Rough figures, taken from calculations and perturbed at random.

Based on approximate HSE06, the transition level above valence band (+1/0) for substitutional P on the Si site adjacent to a vacancy on the Si sublattice in zircon (ZrSiO₄) (remark: P_Si–v_Si(+1) can rearrange into a lower defect; the host may rearrange around P_Si–v_Si(+1); P_Si–v_Si can rearrange into a lower defect) is estimated at 1.69 eV.
In this work, the transition level above valence band (0/-1) for Mg on Si's site next to Mg on Si's site in alpha-quartz SiO2 (P3221) (remark: Mg_Si–Mg_Si can rearrange into a lower defect) at the approximate HSE06 level is about 3.3 eV.
The approximate HSE06 value of the transition level above valence band (+2/+1) for substitutional C on the B site adjacent to substitutional C on the B site in h-boron nitride is 2.06 eV.
In the approximate r2SCAN description of Cl on O's site next to interstitial H in monoclinic ZrO2 (P21/c), the transition level above valence band (0/-1) is 4.59 eV.
This section concerns Ta on Hf's site next to interstitial N in monoclinic HfO2 (P21/c) (remark: Ta_Hf–N_i can rearrange into a lower defect), whose transition level above valence band (+3/+2) in approximate PBE0 is about 2.09 eV.
The approximate r2SCAN transition level above valence band (-1/-2) for substitutional B on the Si site adjacent to substitutional Ga on the Si site in alpha-quartz silica is about 2.79 eV.
The approximate PBE0 prediction for the transition level above valence band (+1/-1) of interstitial H in rhombohedral LaAlO3 (R-3c) is about 5.10 eV.
Entry for H at an interstitial site adjacent to H at an interstitial site in zircon-type hafnium silicate: approximate PBE0 transition level above valence band (+2/0) = 4.20 eV.
Going by approximate r2SCAN, the transition level above valence band (0/-1) for substitutional Si on the Hf site in HZO (Pc, no. 7, ordered alloy phase) should be 4.4 eV.
If approximate HSE06 is used for substitutional Mg on the Si site adjacent to substitutional Sc on the Si site in 4H-silicon carbide, the resulting transition level above valence band (-1/-2) is about 1.16 eV.
For substitutional N on the O site adjacent to substitutional Ti on the Hf site in HZO (Pc, no. 7, ordered alloy phase), we find the approximate PBE0 transition level above valence band (-1/-2) to be 4.41 eV.
In approximate HSE06, the transition level above valence band (-1/-3) associated with substitutional Sc on the Hf site adjacent to substitutional Sn on the Hf site in monoclinic hafnia (P2₁/c, no. 14) is 5.1 eV.
